Machine-learning estimates for known or invented materials (not first-principles results).

According to ML-RPBE, the (001) face of Hg5Ni2Sc4 [I4/mmm] has an adsorption energy of H by RPBE of 0.40 eV.

At the ML-r2SCAN meta-GGA level, the (100) face of K4Ge6Pd2Pt7 [P-43m] shows an adsorption energy of O by r2SCAN of -0.02 eV.

At the ML model of the study of adsorption in HSE06+D4 (starting from r²SCAN+rVV10's structures) level, the (001) face of InBe2AgTe4 [I-42m] shows an adsorption energy of O by HSE06+D4 of 0.78 eV.

At the ML-RPBE level, the (110) face of Ta3Ge2C [P4_132] shows an adsorption energy of H by RPBE of -0.83 eV.

At the ML-r2SCAN meta-GGA level, the (013) face of In4Ru2YCa [Amm2] shows an adsorption energy of OH by r2SCAN of -1.51 eV.

According to an ML model of the study of adsorption in HSE06+D4 (starting from r²SCAN's structures), the (010) face of W2CaO6 [Pmn2_1] has an adsorption energy of CO by HSE06+D4 of -1.27 eV.

According to ML-r2SCAN meta-GGA, the (130) face of PtTi3N [Cmcm] has an adsorption energy of F by r2SCAN of -2.67 eV.

At the ML-r2SCAN meta-GGA level, the (001) face of Ni15V4Ge [P4/mmm] shows an adsorption energy of O by r2SCAN of -0.62 eV.

According to an ML model of the study of adsorption in HSE06+D4 (starting from r²SCAN's structures), the (01-12) face of V8Ge2C3N3 [P-3m1] has an adsorption energy of S by HSE06+D4 of -1.90 eV.

According to an ML model of the study of adsorption in HSE06 (starting from r²SCAN's structures), the (110) face of PdFe3Sb8 [P2/m] has an adsorption energy of CO by HSE06 of -1.18 eV.

According to ML-RPBE, the (211) face of In2Mo2MnC2 [P4/mbm] has an adsorption energy of N by RPBE of -0.39 eV.

According to an ML model of the study of adsorption in HSE06 (starting from r²SCAN's structures), the (011) face of CuY2Ge3 [Pmm2] has an adsorption energy of O by HSE06 of -1.07 eV.

At the ML model of the study of adsorption in HSE06+D4 (starting from r²SCAN's structures) level, the (100) face of SnBaTl2O4 [I-4] shows an adsorption energy of H by HSE06+D4 of -0.06 eV.

According to an ML model of the study of adsorption in HSE06 (starting from r²SCAN's structures), the (0001) face of Ti2CSn [P6_3/mmc] has an adsorption energy of O by HSE06 of -3.28 eV.

At the ML model of the study of adsorption in HSE06 (starting from r²SCAN's structures) level, the (131) face of MnLaGe2 [Cmcm] shows an adsorption energy of O by HSE06 of -0.85 eV.

According to ML-RPBE, the (211) surface of Nb2Co [I4/mcm] has an adsorption energy of H by RPBE of -0.83 eV.